# Neural-network predictions for materials that may not exist

Within ML-HSE, the Na1 Nb1 O6 Sr3 (10-17) surface (R-3c, No. 167) (from the bulk band edges) is found to have an ionization potential of 4.9 eV.
Within ML-HSE, the Lu2 O9 W2 (130) surface (Cmc2_1, No. 36) (from the bulk band edges) is found to have an ionization potential of 8.1 eV.
Within ML-r²SCAN, the Hf1 O2 (010) surface (Pbca, No. 61) (from the bulk band edges) is found to have an ionization potential of 8.1 eV.
Within ML-HSE, the F2 Ge2 Mg5 O8 (10-1) surface (P2_1/c, No. 14) (from the bulk band edges) is found to have an ionization potential of 7.7 eV.
Within ML-r²SCAN, the (100) surface of Cu2MoO5 (C2/m) (from the bulk band edges) is found to have an ionization potential of 6.4 eV.
Within ML-HSE, the Ag2 S5 Sr2 Te1 (100) surface (P-1, No. 2) (from the bulk band edges) is found to have an ionization potential of 5.2 eV.
The (100) surface of Cd3SrO7 (P-1) (from the bulk band edges) was studied in ML-HSE, where its ionization potential equals 5.8 eV.
the F1 Nd3 O4 (0001) surface (R-3m, No. 166) (from the bulk band edges) was studied in ML-r²SCAN (remark: 4f levels left out), where its ionization potential equals 6.0 eV.
The (10-11) surface of Tl4V2O7 (P-3m1) (from the bulk band edges) was studied in ML-r²SCAN, where its ionization potential equals 5.6 eV.
the Al1 C1 F5 (01-1) surface (P-1, No. 2) (from the bulk band edges) was studied in ML-HSE, where its ionization potential equals 10.0 eV.
The (100) surface of NaYSi2O6 (P21/c) (from the bulk band edges) was studied in ML-HSE, where its ionization potential equals 8.0 eV.
Within ML-r²SCAN, the F2 K1 O1 Sc1 (102) surface (P4/mmm, No. 123) (from the bulk band edges) is found to have an ionization potential of 6.1 eV.
Within ML-r²SCAN+U, the (10-1) surface of MgMnSe2O7 (P-1) (from the bulk band edges) is found to have an ionization potential of 6.1 eV.
The (001) surface of RuSi2 (Fddd) (from the bulk band edges) was studied in ML-HSE, where its ionization potential equals 4.3 eV.
Within ML-r²SCAN, the hexagonal GdH3 (10-10) surface (P-3c1, No. 165) (from the bulk band edges) is found to have an ionization potential of 2.6 eV.
Within ML-HSE, the Ge1 Li1 O5 Ta1 (001) surface (C2/c, No. 15) (from the bulk band edges) is found to have an ionization potential of 9.0 eV.
Within ML-HSE, the Ca1 F10 Se2 (100) surface (C2/c, No. 15) (from the bulk band edges) is found to have an ionization potential of 9.2 eV.
the C9H17NO3 (01-1) surface (P-1, No. 2) (from the bulk band edges) was studied in ML-r²SCAN, where its ionization potential equals 5.6 eV.
Within ML-r²SCAN, the As4 Mg3 Si2 (10-1) surface (P2_1/c, No. 14) (from the bulk band edges) is found to have an ionization potential of 4.7 eV.
Within ML-r²SCAN, the O2 S1 Sm2 (01-11) surface (P-3m1, No. 164) (from the bulk band edges) (remark: 4f levels left out) is found to have an ionization potential of 5.6 eV.
Within ML-HSE, the Ca1 Se1 (110) surface (Fm-3m, No. 225) (from the bulk band edges) is found to have an ionization potential of 5.3 eV.
the F2 Mg1 (011) surface (Pbcn, No. 60) (from the bulk band edges) was studied in ML-HSE, where its ionization potential equals 10.8 eV.
Within ML-r²SCAN+U, the F5 Mg1 N1 (001) surface (C2/c, No. 15) (from the bulk band edges) is found to have an ionization potential of 9.5 eV.
the Cu1 O10 P2 Zr2 (11-2) surface (P2_1/c, No. 14) (from the bulk band edges) was studied in ML-r²SCAN, where its ionization potential equals 6.9 eV.